Surrogate-model predictions

θ-Al2O3 in C2/m, Ga_Al-Mn_Al pair | ML-estimated HSE06 (remark: shallow levels aren't counted) | E_C − ε(+2/+1): 6.02 eV
4H-SiC, N_i defect and Pd occupying one Si site on neighbouring sites | surrogate HSE06 (remark: shallow levels aren't counted) | CBM-referenced depth of ε(-2/-3): 0.02 eV
fluorite CaF2, first-neighbour pair formed by the Hf-on-Ca substitution and substitutional Sn on the Ca site | ML-estimated HSE06 (remark: shallow levels aren't counted) | -2/-3 level below the conduction band minimum: 0.1 eV
zinc-blende GaAs, complex of a bromine atom occupying an arsenic site and hafnium in place of one gallium atom | ML-predicted HSE06 (remark: shallow levels aren't counted) | depth of the +1/-1 level below the CBM: 0.07 eV